Rb4Ni3AuF12 [P21/c] | ML-r²SCAN | energetic preference for ferromagnetism over the lowest-lying alternative ordering: -39 meV per magnetic atom
CuSrO2 [Cmme] | ML-r2SCAN+rVV10 | energetic preference for ferromagnetism over the lowest-lying alternative ordering: -128 meV per magnetic atom
Ni5ZrO4(GaO3)2 [Pnma] | ML-r2SCANh | energetic preference for ferromagnetism over the lowest-lying alternative ordering: -59 meV per magnetic atom
TiCuLaBaO6 [Pma2, orthorhombic] | ML-r2SCAN+U | energetic preference for ferromagnetism over the lowest-lying alternative ordering: -109 meV per magnetic atom